crystalline Ta3AlN4 on amorphous SiO2 by ML-r²SCAN (remark: a learned potential made the glass) => unrelaxed work of separation 1.2 J/m2
a-ZrO2 with a Tc3Pt overlayer by ML-r²SCAN (remark: a learned potential made the glass) => unrelaxed work of separation 2.5 J/m2
a-Al2O3 with a crystalline VC overlayer, with 2 O/nm² at the interface by ML-r²SCAN (remark: a learned potential made the glass) => unrelaxed work of separation 2.0 J/m2
a-SiO2 with a Bi3Ru overlayer by ML-r²SCAN (remark: a learned potential made the glass) => unrelaxed work of separation 0.0 J/m2